Surrogate-model predictions

[ML-predicted HSE06] monoclinic ZrO2 [P21/c], Na on Zr's site next to interstitial Fe: binding energy Eb (positive if bound) for (Na_Zr-Fe_i)^0 formed from Na_Zr^3- + Fe_i^3+ = 2.93 eV